According to ML-r2SCAN, TlLiSe (space group Pnma, orthorhombic) has a single-crystal elastic constant C66 of 13.4 GPa. At the ML-r2SCAN+rVV10 level, C9H9NO4 (space group P-1, triclinic) shows a single-crystal elastic constant C66 of 7.8 GPa. According to ML-r2SCAN, Ba5Pd3 (space group I4/mcm) has a single-crystal elastic constant C66 of 10.3 GPa. According to ML-r2SCAN, La2Na4Ge3Sb (space group P-4m2) has a single-crystal elastic constant C66 of 26.4 GPa. According to ML-r2SCAN, SrSc6Ga2 (space group P4/mmm, tetragonal) has a single-crystal elastic constant C66 of 34.6 GPa. According to ML-r2SCAN, Sc3TiRe4 (space group Cmmm, orthorhombic) has a single-crystal elastic constant C66 of 51.4 GPa. According to ML-r2SCAN+rVV10, RaBrF (space group P4/nmm, tetragonal) has a single-crystal elastic constant C66 of 23.6 GPa. According to ML-r2SCAN+rVV10, PbMnGa4Se8 (space group P-4, tetragonal) has a single-crystal elastic constant C66 of 19.5 GPa.